Estimates, from a fitted model

pretty sure the ML-estimated polycrystalline Young's modulus of GeRh3 is 216 GPa
Subject: Im-3m Fe0.95Ni0.05 ML-estimated tensile modulus
Hi, the value is 193 GPa.